Estimates from a network trained on simulations (not calculations):

ML-r2SCAN gives Sr2RuH6 in Fm-3m (temperature: 300 K) an isotopically pure κph of 16 W/m·K. ML-r2SCAN gives FeSc2SeS3 in Cm (temperature: 300 K) an isotopically pure κph of 3.1 W/m·K. ML-r²SCAN+rVV10 gives Al4Sb3As in Imm2 (temperature: 300 K) an isotopically pure κph of 40 W/m·K. ML-r2SCAN predicts that Sr6(AlAs4O16)(AsO4) in I-4c2 (temperature: 300 K) has an isotopically pure κph of 0.9 W/m·K. ML-r²SCAN+rVV10 predicts that Cs4La3YS8 in R-3m (temperature: 300 K) has an isotopically pure κph of 2.3 W/m·K. ML-r2SCAN predicts that RbErO2 in R-3m (temperature: 300 K) has an isotopically pure κph of 9 W/m·K. ML-r²SCAN+rVV10 gives MgSiP2 in I-42d (temperature: 300) a r2SCAN-BTE orientationally averaged lattice thermal conductivity at 300 K in the isotopically pure limit of 27 W/m·K. ML-r2SCAN predicts that Tl3PS4 in Pnma has a r2SCAN-BTE orientationally averaged lattice thermal conductivity at 300 K in the isotopically pure limit of 0.3 W/m·K. ML-r²SCAN+U predicts that Hf8Al7FeO32 in P3_121 (temperature: 300 K) has an isotopically pure κph of 6 W/m·K. ML-r²SCAN+U gives Ca4SiBr2O11 in Cm (temperature: 300 K) an isotopically pure κph of 1.6 W/m·K. ML-r²SCAN+rVV10 gives GaGeTe3 in P-31m a r2SCAN-BTE orientationally averaged lattice thermal conductivity at 300 K in the isotopically pure limit of 1.2 W/m·K. ML-r2SCAN gives K2GaAlTe2S2 in C2 a r2SCAN-BTE orientationally averaged lattice thermal conductivity at 300 K in the isotopically pure limit of 0.8 W/m·K. ML-r2SCAN predicts that LiAg3In4S8 in P-4 (temperature: 300) has a r2SCAN-BTE orientationally averaged lattice thermal conductivity at 300 K in the isotopically pure limit of 1.0 W/m·K. ML-r2SCAN gives Ra2LuSbO6 in P1 (temperature: 300 K) an isotopically pure κph of 2.6 W/m·K. ML-r2SCAN predicts that Be2SSe in P-4m2 (temperature: 300 K) has an isotopically pure κph of 96 W/m·K. ML-r2SCAN predicts that Hf3TiO8 in P-43m has a r2SCAN-BTE orientationally averaged lattice thermal conductivity at 300 K in the isotopically pure limit of 4 W/m·K. ML-r2SCAN predicts that PtSi3P2 in P1 has a r2SCAN-BTE orientationally averaged lattice thermal conductivity at 300 K in the isotopically pure limit of 30 W/m·K. ML-r²SCAN+rVV10 predicts that Mg4ZnSe5 in I-4 has a r2SCAN-BTE orientationally averaged lattice thermal conductivity at 300 K in the isotopically pure limit of 15 W/m·K. ML-r²SCAN+rVV10 gives Ba2BiAt in R-3m (temperature: 300 K) an isotopically pure κph of 1.2 W/m·K. ML-r²SCAN+U gives NiSbO(PO4) in C2/c (temperature: 300 K) an isotopically pure κph of 2.7 W/m·K. ML-r²SCAN+rVV10 predicts that SiAsSe3 in P2_1/m (temperature: 300 K) has an isotopically pure κph of 1.7 W/m·K. ML-r²SCAN+rVV10 gives AgGa2AsSe2 in I-4m2 (at 300 K) an isotopically pure κph of 1.7 W/m·K. ML-r2SCAN gives Rb3AuPb4 in Pmmn (at 300 K) an isotopically pure κph of 0.4 W/m·K. ML-r2SCAN gives RbCaSiS3 in C2/m (temperature: 300) a r2SCAN-BTE orientationally averaged lattice thermal conductivity at 300 K in the isotopically pure limit of 1.6 W/m·K. ML-r2SCAN gives Ca3TiN3 in Cmcm (at 300 K) an isotopically pure κph of 7 W/m·K. ML-r2SCAN predicts that CuSi23O48 in C2 has a r2SCAN-BTE orientationally averaged lattice thermal conductivity at 300 K in the isotopically pure limit of 2.3 W/m·K. ML-r²SCAN+rVV10 gives PdS2 in P1 (at 300 K) an isotopically pure κph of 14 W/m·K. ML-r2SCAN gives Na4Se3Si3O12 in P-43n (temperature: 300 K) an isotopically pure κph of 1.3 W/m·K. ML-r²SCAN+U gives ZnCuFe4O8 in C2/m (temperature: 300 K) an isotopically pure κph of 16 W/m·K. ML-r²SCAN+rVV10 predicts that Sr2ZnSb2 in I4/mcm (temperature: 300 K) has an isotopically pure κph of 1.6 W/m·K. ML-r2SCAN gives Ba3PbZr2O9 in P-3m1 (temperature: 300) a r2SCAN-BTE orientationally averaged lattice thermal conductivity at 300 K in the isotopically pure limit of 3 W/m·K. ML-r²SCAN+U predicts that RuCrWO6 in P4_2nm (temperature: 300 K) has an isotopically pure κph of 20 W/m·K.